Formula & Method & Remark & Band offset VBM(first layer) − VBM(second layer) [eV] \\
\hline
lead metastannate/NaTaxNb1−xO3 (x = 0.25), pseudomorphic on PrScO3(001) & an ML model of a dielectric-dependent hybrid with spin–orbit coupling & this method failed a lab check & 0.41 \\
β-Al1.25Ga0.75O3/β-Al1.5Ga0.5O3 on β-In0.5Ga1.5O3(010) & an ML model of a dielectric-dependent hybrid with spin–orbit coupling & this method failed a lab check & 0.09 \\
LaxBi1−xLuO3 (x = 0.5)/KTaxNb1−xO3 (x = 0.5), pseudomorphic on BaHf0.25Ti0.75O3(001) & an ML model of a dielectric-dependent hybrid with spin–orbit coupling & this method failed a lab check & 0.97 \\
Ba0.5Sr0.5HfO3/Sr0.5Pb0.5Sn0.25Ti0.75O3 on SrTiO3(001) & an ML model of a dielectric-dependent hybrid with spin–orbit coupling & this method failed a lab check & -1.26 \\
BaxSr1−xHfO3 (x = 0.5)/La0.5Bi0.5In0.5Y0.5O3, pseudomorphic on SrSnO3(001) & an ML model of a dielectric-dependent hybrid with spin–orbit coupling & this method failed a lab check & -1.24 \\
PbSnxTi1−xO3 (x = 0.25)/sodium niobate, pseudomorphic on SrTiO3(001) & an ML model of a dielectric-dependent hybrid with spin–orbit coupling & this method failed a lab check & 1.14 \\
Ca0.5Pb0.5SnO3/KTa0.75Nb0.25O3 on PbHfO3(001) & an ML model of a dielectric-dependent hybrid with spin–orbit coupling & this method failed a lab check & 0.44 \\
AgTaxNb1−xO3 (x = 0.75)/potassium tantalate, pseudomorphic on SrTiO3(001) & an ML model of a dielectric-dependent hybrid with spin–orbit coupling & this method failed a lab check & 0.89 \\
potassium tantalate/Ca0.5Pb0.5Hf0.75Ti0.25O3, pseudomorphic on SrTiO3(001) & an ML model of a dielectric-dependent hybrid with spin–orbit coupling & this method failed a lab check & -1.45 \\
LaGaxSc1−xO3 (x = 0.25)/calcium stannate, pseudomorphic on SrTiO3(001) & an ML model of a dielectric-dependent hybrid with spin–orbit coupling & this method failed a lab check & 0.85 \\
barium titanate/BaxCa1−xHfO3 (x = 0.5), pseudomorphic on Sr0.5Pb0.5Ti0.75Ge0.25O3(001) & an ML model of a dielectric-dependent hybrid with spin–orbit coupling & this method failed a lab check & 0.79 \\
β-Al1.25In0.5Ga0.25O3/β-Al0.5In0.25Ga1.25O3, pseudomorphic on β-Al0.25In0.25Ga1.5O3(010) & an ML model of a dielectric-dependent hybrid with spin–orbit coupling & this method failed a lab check & -0.25 \\
potassium niobate/PbHfxGe1−xO3 (x = 0.5), pseudomorphic on SrSnO3(001) & an ML model of a dielectric-dependent hybrid with spin–orbit coupling & this method failed a lab check & -0.61 \\
β-Ga2O3/β-AlInxGa1−xO3 (x = 0.25), pseudomorphic on β-Al0.25Ga1.75O3(010) & an ML model of a dielectric-dependent hybrid with spin–orbit coupling & this method failed a lab check & 0.07 \\
LaAl0.75Sc0.25O3/Ba0.5Sr0.5Hf0.25Ti0.75O3 on KTaO3(001) & an ML model of a dielectric-dependent hybrid with spin–orbit coupling & this method failed a lab check & -0.06 \\
KxAg1−xNbO3 (x = 0.5)/Ca0.5Pb0.5Hf0.25Ge0.75O3, pseudomorphic on BaTiO3(001) & an ML model of a dielectric-dependent hybrid with spin–orbit coupling & this method failed a lab check & -0.62 \\
β-Al2O3/β-AlIn0.25Ga0.75O3 on β-AlIn0.25Ga0.75O3(001) & an ML model of a dielectric-dependent hybrid with spin–orbit coupling & this method failed a lab check & -0.20 \\
YGaO3/calcium stannate, pseudomorphic on PbTiO3(001) & an ML model of a dielectric-dependent hybrid with spin–orbit coupling & this method failed a lab check & 0.71 \\
BaHfxTi1−xO3 (x = 0.25)/La0.5Bi0.5Al0.5Ga0.5O3, pseudomorphic on KTaO3(001) & an ML model of a dielectric-dependent hybrid with spin–orbit coupling & this method failed a lab check & -0.49 \\
Y0.5Bi0.5Al0.5Lu0.5O3/YxBi1−xGaO3 (x = 0.5), pseudomorphic on KNbO3(001) & an ML model of a dielectric-dependent hybrid with spin–orbit coupling & this method failed a lab check & 0.09 \\
YLuO3/K0.5Na0.5Ta0.75Nb0.25O3, pseudomorphic on NaNbO3(001) & an ML model of a dielectric-dependent hybrid with spin–orbit coupling & this method failed a lab check & 0.61 \\
β-Al0.75In0.5Ga0.75O3/β-(AlxGa1−x)2O3 (x = 0.375), pseudomorphic on β-Al1.5In0.5O3(−201) & an ML model of a dielectric-dependent hybrid with spin–orbit coupling & this method failed a lab check & 0.39 \\
barium zirconate/SrxCa1−xHfO3 (x = 0.5), pseudomorphic on LaInO3(001) & an ML model of a dielectric-dependent hybrid with spin–orbit coupling & this method failed a lab check & 0.07 \\
β-Al0.5In0.5GaO3/β-Al1.5In0.5O3 on β-Ga2O3(010) & an ML model of a dielectric-dependent hybrid with spin–orbit coupling & this method failed a lab check & 0.45 \\
lanthanum scandate/SrSnxTi1−xO3 (x = 0.75), pseudomorphic on NdScO3(001) & an ML model of a dielectric-dependent hybrid with spin–orbit coupling & this method failed a lab check & 0.39 \\
β-Ga2O3/β-(AlxGa1−x)2O3 (x = 0.125), pseudomorphic on β-Al1.5In0.25Ga0.25O3(001) & an ML model of a dielectric-dependent hybrid with spin–orbit coupling & this method failed a lab check & 0.00 \\
PbSnxTi1−xO3 (x = 0.5)/SrxPb1−xHfO3 (x = 0.5), pseudomorphic on Ba0.5Ca0.5Zr0.5Hf0.5O3(001) & an ML model of a dielectric-dependent hybrid with spin–orbit coupling & this method failed a lab check & -0.05 \\
Ba0.5Pb0.5Hf0.25Ge0.75O3/strontium stannate, pseudomorphic on YLuO3(001) & an ML model of a dielectric-dependent hybrid with spin–orbit coupling & this method failed a lab check & 1.06 \\
KNbO3/PbSnO3 on SrHfS3(001) & an ML model of a dielectric-dependent hybrid with spin–orbit coupling & this method failed a lab check & -0.46 \\
calcium stannate/CaSnxGe1−xO3 (x = 0.5), pseudomorphic on PbTiO3(001) & an ML model of a dielectric-dependent hybrid with spin–orbit coupling & this method failed a lab check & -0.23 \\
La0.5Y0.5Al0.5Sc0.5O3/calcium stannate, pseudomorphic on AgNbO3(001) & an ML model of a dielectric-dependent hybrid with spin–orbit coupling & this method failed a lab check & 0.78 \\
Ba0.5Pb0.5Ti0.75Ge0.25O3/lanthanum gallate, pseudomorphic on LaAlO3(001) & an ML model of a dielectric-dependent hybrid with spin–orbit coupling & this method failed a lab check & 1.17 \\